# Neural-network predictions for materials that may not exist (not simulated directly)

When hexagonal ordered AlAs₀.₂P₀.₈ (P6₃mc, #186) is calculated with ML-r²SCAN+rVV10 and r²SCAN, the largest shear d is 0.48 pC/N.
We ran ML-r²SCAN+rVV10 and r²SCAN on orthorhombic C₂H₂O₄Pb (P2₁2₁2₁, #19) and found that its largest shear d is 13.2 pC/N.
When Hg2SnSiP4 (I-4) is calculated with ML-DFT-r2SCAN, the largest shear d is 5.0 pC/N.
We ran ML-r²SCAN+rVV10 and r²SCAN on tetragonal GaInMgTe₄ (I4̄, #82) and found that its largest shear d is 7.0 pC/N.
We ran ML-r²SCAN+rVV10 and r²SCAN on tetragonal Cu₂Te₄W (I4̄2m, #121) and found that its largest shear d is 4.7 pC/N.
When rhombohedral Al₂Cr₃CuSe₈ (R3m, #160) is calculated with ML-r²SCAN and PBEsol+U, the largest shear d is 1.90 pC/N.
When tetragonal MgMn₃Te₄ (P4̄m2, #115) is calculated with ML-r²SCAN+rVV10 and PBEsol+U, the largest shear d is 4.7 pC/N.
We ran ML-DFT-r2SCAN on Mg2PtO4 (P4122) and found that its largest shear d is 0.234 pC/N.
When monoclinic F₂La₂STe (Cm, #8) is calculated with ML-DFT-r2SCAN, the largest shear d is 18.0 pC/N.
When tetragonal AsBiCa₄O (I4mm, #107) is calculated with ML-DFT-r2SCAN, the largest shear d is 8.4 pC/N.
We ran ML-DFT-r2SCAN on monoclinic AgBSe₂ (P2₁, #4) and found that its largest shear d is 28.4 pC/N.
When cubic ClGa₃Na₄S₁₂Si₃ (P4̄3n, #218) is calculated with ML-DFT-r2SCAN, the largest shear d is 12.6 pC/N.
We ran ML-r²SCAN and HSE06 on Ga4Fe2SiSe8S (Pm) and found that its largest shear d is 3.4 pC/N.
When trigonal CaO₅Zn₄ (P3m1, #156) is calculated with ML-DFT-r2SCAN, the largest shear d is 28.1 pC/N.
When orthorhombic Cd₂HgSeTe₂ (Cmc2₁, #36) is calculated with ML-r²SCAN+rVV10 and r²SCAN, the largest shear d is 10.2 pC/N.
We ran ML-r²SCAN and HSE06 on monoclinic CdCl₂Cs₂O₆V₂ (Cm, #8) and found that its largest shear d is 29.6 pC/N.